Surrogate-model predictions

Calculations on P63/mcm Hf5Ge3(10-10) on P4/nmm SmSF(001) with ML-estimated r²SCAN+rVV10 (remark: this method failed a lab check: work of separation) yield a W_sep of 2.37 J/m2. With ML-estimated r²SCAN+rVV10, we obtain for the Ag(110)/TiSi(001) interface a W_sep of 2.13 J/m2. Calculations on the SrSn2As2(0001)/NbSe2(0001) interface with ML-estimated r²SCAN+rVV10 yield a W_sep of 0.45 J/m2. With ML-estimated r²SCAN+rVV10, we obtain for Fm-3m Ag(100) on P21/c As2S3(010) (remark: this method failed a lab check: work of separation) a W_sep of 0.66 J/m2. Calculations on the YIr2(100)/ZrGe2(010) interface with ML-estimated r²SCAN+rVV10 yield a W_sep of 4.14 J/m2. With ML-estimated r²SCAN+rVV10, we obtain for the TaAs2(20-1)/NbRu(101) interface a W_sep of 3.34 J/m2. Calculations on Pm-3m YAg(100) on I-42d SiO2(001) with ML-estimated r²SCAN+rVV10 (remark: this method failed a lab check: work of separation) yield a W_sep of 3.46 J/m2. Calculations on the PbS(110)/SrN6(011) interface with ML-estimated r²SCAN+rVV10 yield a W_sep of 0.48 J/m2. With ML-estimated r²SCAN+rVV10, we obtain for the AlN(10-10)/CdAs2O6(10-12) interface a W_sep of 2.07 J/m2. Calculations on the HgPo(100)/V8N(100) interface with ML-estimated r²SCAN+rVV10 yield a W_sep of 2.85 J/m2. Calculations on Fm-3m TaN(100) on P4/mmm NbIr(110) with ML-estimated r²SCAN+rVV10 yield a W_sep of 3.64 J/m2. Calculations on the VN(100)/RbI(110) interface with ML-estimated r²SCAN+rVV10 (remark: this method failed a lab check: work of separation) yield a W_sep of 0.33 J/m2. Calculations on Fd-3m LaMg2(100) on R-3c Ti2O3(0001) with ML-estimated r²SCAN+rVV10 yield a W_sep of 2 J/m2. Calculations on the Nb3Pt(110)/Yb(100) interface with ML-estimated r²SCAN+rVV10 yield a W_sep of 3.11 J/m2. Calculations on Pnma Pd3B(010) on C2/m TaSb2(10-1) with ML-estimated r²SCAN+rVV10 yield a W_sep of 2.31 J/m2. Calculations on the Cu3Al(021)/Ag(100) interface with ML-estimated r²SCAN+rVV10 yield a W_sep of 2.27 J/m2. Calculations on Im-3m Fe(110) on Pbcm CaNb2O4(100) with ML-estimated r²SCAN+rVV10 (remark: this method failed a lab check: work of separation) yield a W_sep of 2 J/m2. Calculations on I4/mmm In(101) on P-62m CaP(10-10) with ML-estimated r²SCAN+rVV10 (remark: this method failed a lab check: work of separation) yield a W_sep of 1.12 J/m2. With ML-estimated r²SCAN+rVV10, we obtain for the ZrW2(111)/PmPo(100) interface a W_sep of 2.54 J/m2. Calculations on the Ni3N(11-21)/Mn2Au(110) interface with ML-estimated r²SCAN+rVV10 yield a W_sep of 3.31 J/m2. With ML-estimated r²SCAN+rVV10, we obtain for the NbAs(001)/Na4OI2(001) interface (remark: this method failed a lab check: work of separation) a W_sep of 0.8 J/m2. With ML-estimated r²SCAN+rVV10, we obtain for the Cs(100)/CuCrO2(01-12) interface (remark: this method failed a lab check: work of separation) a W_sep of 0.78 J/m2. Calculations on the GaP(110)/SrIn2O4(001) interface with ML-estimated r²SCAN+rVV10 yield a W_sep of 1.13 J/m2. With ML-estimated r²SCAN+rVV10, we obtain for Fm-3m Co(100) on P63/mmc PtSn(10-10) a W_sep of 2.55 J/m2.